Output of a DFT surrogate for real and hypothetical materials (not first-principles results)

Ta3S4 in R-3, (10-11) surface; ML-r2SCAN meta-GGA; vacuum work function: 4.48 eV
PdMgIn in P6₃/mmc, (101̄1) face; ML-r2SCAN meta-GGA; vacuum work function: 3.95 eV